ML estimates for known or invented materials (not first-principles results).

With ML-DFT (r2SCAN), we obtain for Ti$_{3}$Zr$_{4}$Sn (#51) an atomization energy per atom with SOC of 5.05 eV/atom.
With ML-DFT (r2SCAN), we obtain for SrPt$_{2}$Zn$_{2}$ (#11) an atomization energy per atom with SOC of 3.69 eV/atom.
With ML-DFT (r2SCAN), we obtain for YbPdSi$_{2}$ (#63) an atomization energy per atom with SOC of 4.68 eV/atom.
With ML-r²SCAN+rVV10, we obtain for Au2SnF8 (P-1) an atomization energy per atom with SOC of 3.41 eV/atom.
With ML-r²SCAN+rVV10, we obtain for AlRh$_{2}$Te$_{2}$ (#194) an atomization energy per atom with SOC of 4.40 eV/atom.
Calculations on SrAu2TiAl (I-4m2) with ML-DFT (r2SCAN) yield an atomization energy per atom with SOC of 4.04 eV/atom.
With ML-DFT (r2SCAN), we obtain for Cr3MoO6(BO3) (P63) an atomization energy per atom with SOC of 5.79 eV/atom.
Calculations on Sm$_{8}$Sc$_{9}$Ti$_{5}$Ga$_{12}$Au$_{6}$ (#10) with ML-DFT (r2SCAN) yield an atomization energy per atom with SOC of 4.35 eV/atom.
With ML-DFT (r2SCAN), we obtain for KHfSn4 (C2/m) an atomization energy per atom with SOC of 3.37 eV/atom.
With ML-DFT (r2SCAN), we obtain for KBi(SCN)4 (P21212) an atomization energy per atom with SOC of 4.57 eV/atom.
Calculations on Sn5Fe5S2 (C2/m) with ML-r²SCAN+rVV10 yield an atomization energy per atom with SOC of 3.92 eV/atom.
Calculations on Al3TaNb (C2/m) with ML-DFT (r2SCAN) yield an atomization energy per atom with SOC of 5.21 eV/atom.